In place of calculations or measurements, all entries below give a machine-learned model's estimate of what the named method would yield. Some random noise has been added.

We consider substitutional P on the Te site adjacent to a single Te vacancy in monolayer MoTe2, for which the estimated HSE06 neutral-pair binding energy is 1.08 eV.
The predicted defect-pair binding energy (all species neutral, positive for attraction) for a pair of adjacent defects in TiO2 (P42/mnm) comprising one Cr atom in an interstitial position and B on the Ti sublattice, using estimated HSE06, is about 4.3 eV.
We consider a single Ge atom replacing Mg and one B atom in an interstitial position side by side in rock-salt MgO, for which the estimated HSE06 binding energy (separated minus paired, all defects neutral) is 2.8 eV.
The short answer is that the estimated HSE06 complex binding energy (sum of the two neutral formation energies minus that of the neutral pair) for the Bi-on-P substitution adjacent to one Na atom in an interstitial position in zinc-blende InP is 0.45 eV.
Here the complex binding energy (sum of the two neutral formation energies minus that of the neutral pair) for one H atom in an interstitial position immediately neighbouring one Ni atom in an interstitial position in SnO2 is given by estimated HSE06 as 0.50 eV.
System: the nearest-neighbour configuration of the Ti-on-Hf substitution and an empty Hf lattice site in hafnon, HfSiO4; functional: estimated HSE06; binding energy (drop in energy from two distant neutral defects to one neutral pair): 0.5 eV.
Method: estimated HSE06; property: neutral-pair binding energy; structure: vanadium at a site normally held by In and Sb on the In sublattice side by side in InP (F-43m); value: 1.04 eV.
Applied to Sn occupying one Ca site and one O atom in place of a host F atom side by side in fluorite CaF2, estimated HSE06 gives the neutral-pair binding energy (positive when the pair is more stable than its separate neutral parts) as about 6.8 eV.
Estimated HSE06 puts the complex binding energy (sum of the two neutral formation energies minus that of the neutral pair) for an extra Co atom between lattice sites adjacent to the Sc_i defect in Sc2O3 (Ia-3) at 0.7 eV.
Note that the estimated HSE06 defect-pair binding energy (all species neutral, positive for attraction) for a defect pair in In2O3 (Ia-3) with the Fe_i defect next to Pt on the In sublattice is about -0.3 eV.
At the estimated HSE06 level, the binding energy (cost of moving the two defects far apart, all species neutral) for one Au atom adsorbed on the sheet and an adsorbed Pt atom on neighbouring sites in monolayer WSe2 is about 2.0 eV.
System: a pair of adjacent defects in Ga2O3 comprising the Re_Ga substitutional defect and substitutional Si on the O site; functional: estimated HSE06; complex binding energy (sum of the two neutral formation energies minus that of the neutral pair): -0.3 eV.
Note that the estimated HSE06 binding energy for the F-on-Se substitution and substitutional Ta on the W site side by side in bulk 2H-WSe2 (remark: all defects neutral) is 1.3 eV.
Estimated neutral complex binding energy for the 1NN complex of substitutional W on the Si site with As on the Si sublattice in hafnon, HfSiO4 (estimated HSE06): 4.38 eV.
For the binding energy (cost of moving the two defects far apart, all species neutral) for the nearest-neighbour configuration of the Zr_i defect and substitutional P on the N site in wurtzite GaN, the estimated HSE06 value is 0.94 eV.
The estimated HSE06 data give the neutral binding energy (referenced to the two isolated neutral defects, positive if pairing is favoured) for a defect pair in monolayer WSe2 with an extra Hf atom on the monolayer next to one C atom in place of a host Se atom as 2.60 eV.
For a vacant Te site directly beside the O adatom in monolayer MoTe2, the association energy (energy released on pairing, with all species neutral) expected from estimated HSE06 is 3.3 eV.
The estimated HSE06 functional places the pair binding energy (neutral charge states, negative if unbound) for the 1NN complex of the Co_i defect with a single Hf interstitial in Hf0.5Zr0.5O2 in hafnia's polar orthorhombic form, with Hf and Zr in alternate (001) planes at 0.0 eV.
